- tetragonal Mn5Cd20In6Ge4Te40 [I-4m2]: ML-r2SCAN+rVV10 and r2SCAN maximum longitudinal piezoelectric strain coefficient 2.2 pC/N
- orthorhombic GdOsB4 [Pbam]: ML-r²SCAN volume-normalized absorption cross section of a small nanosphere in water (400–700 nm) 10.8 μm²/μm³
- Nb2PdIn [I4/mmm]: ML-r²SCAN interband contribution to ε2 at 5 eV 9.9
- rhombohedral MgSc2MoO6 [R3]: ML-r2SCAN + SOC conduction-electron spin splitting 3.6 meV
- monoclinic C6H4BO2Br [P21]: ML-r2SCAN+rVV10 elastic tensor component C44 6.3 GPa
- Ca2MoO5 [C2], at 300 K: ML-r²SCAN median mean free path Λ of thermal energy carriers 25.7 nm
- cubic LiGa(110) contact to monoclinic Lu2Si2O7(010), coincidence cell 2: ML-r2SCAN+rVV10 with HSE06 band edges (remark: this method failed a lab check) barrier height ΦBp 4.33 eV
- orthorhombic Cs3InV2O8 [Cmcm]: ML-r2SCAN shifted to the HSE06 gap double refraction at long wavelengths 0.038